{"compound": "Sr3Mg2In12Sn8", "space_group": "I4/mmm", "system": "(100) surface", "method": "ML-DFT-r2SCAN", "workfunction [eV]": 3.83}
{"compound": "film of silicon(110) on hafnium silicate (101)", "method": "ML-r2SCAN+rVV10 with HSE06 band edges", "valence band discontinuity ΔEv (positive if higher in Si) [eV]": 3.23}
{"compound": "Mg4Ta2O9", "space_group": "Ibam", "method": "ML-HSEsol", "estimated energy gap [eV]": 5.48}
{"compound": "Yb6Mn6BeCo2O25", "space_group": "Pm", "method": "ML-r2SCAN+U", "CBM effective mass [mₑ]": 28}